According to ML-DFT (r2SCAN), Pb6Sn4Th5S20 [P21/c, No. 14] has a G-modulus of 21.7 GPa.
At the ML-DFT (r2SCAN) level, VCoO4 [R-3, No. 148] shows an electron effective mass of 2.75 m_e.
At the ML-r2SCAN+U level, Ni4YO8 [R-3m, No. 166] (remark: without LO-TO splitting) shows an ω_max(Γ) of 663 cm^-1.
At the ML-r2SCAN+rVV10 level, SnZn2Te4 (01-13) [P-3m1, No. 164] shows an E_vac − EF of 5.15 eV.